Estimated by a model fitted to DFT

polar orthorhombic HfO2 in Pca21, nearest-neighbor pair of a Na_i interstitial and substitutional fluorine on the oxygen sublattice by estimated HSE06 -> binding energy (positive if they attract) (F_O(+1) + Na_i(+1) → F_O–Na_i(+2)) -0.14 eV
3C-SiC, B in place of one C atom paired with Sb replacing a C atom by ML-estimated HSE06 -> binding energy (attraction positive) for B_C(-1) + Sb_C(+1) → B_C–Sb_C(0) 0.65 eV
hafnon, HfSiO4, nearest-neighbor pair of substitutional Fe on the Si sublattice and Cu at a Hf site by surrogate HSE06 -> reaction energy gain for Cu_Hf(0) + Fe_Si(+2) → Cu_Hf–Fe_Si(+2) 0.72 eV
wurtzite GaN, F on N's site next to Se on N's site by ML-predicted HSE06 -> binding energy (positive if they attract) (F_N(+2) + Se_N(+1) → F_N–Se_N(+3)) -0.75 eV
α-quartz SiO2, one P atom in place of a host Si atom paired with substitutional Cd on the Si site at nearest-neighbour distance by ML-estimated HSE06 -> binding energy (attraction positive) for Cd_Si(0) + P_Si(+1) → Cd_Si–P_Si(+1) 0.85 eV
Si-I, C_Si substitution next to palladium replacing a silicon atom by estimated HSE06 -> charge-conserving binding energy for C_Si(0) + Pd_Si(-1) → C_Si–Pd_Si(-1) 0.52 eV
Hf0.5Zr0.5O2 in hafnia's polar orthorhombic form, with Hf and Zr in alternate (001) planes, nearest-neighbour configuration of the Ge-on-Hf substitution and the Sr-on-Hf substitution by ML-estimated HSE06 -> binding energy of the complex formed via Ge_Hf(0) + Sr_Hf(+1) → Ge_Hf–Sr_Hf(+1) 1.05 eV
bixbyite In2O3, Mo substituting for In in the first coordination shell of an extra Li atom between lattice sites by ML-estimated HSE06 -> charge-conserving binding energy for Mo_In(+2) + Li_i(+1) → Mo_In–Li_i(+3) -0.65 eV
In0.5Ga0.5As, with In and Ga in alternate (001) planes (the real alloy is mostly random), Sc_Ga-Li_i pair by estimated HSE06 -> complex binding energy, Sc_Ga(0) + Li_i(+1) → Sc_Ga–Li_i(+1) 0.08 eV
zinc-blende SiGe in F-43m, extra, interstitial sodium atom beside substitutional sulfur on the silicon sublattice, an ordered alloy by ML-HSE06 -> reaction energy gain for S_Si(0) + Na_i(+1) → S_Si–Na_i(+1) 0.48 eV
ceria (CeO2), one In atom in place of a host Ce atom directly beside an interstitial Na atom by ML-HSE06 -> neutral-state association energy 3.47 eV
diamond-cubic Ge in Fd-3m, vanadium (V, which isn't a vacancy) on Ge's site next to a vacancy of Ge by estimated hybrid DFT (HSE06) -> binding energy (positive if they attract) (vanadium_Ge(+1) + v_Ge(-1) → vanadium_Ge–v_Ge(0)) 1.29 eV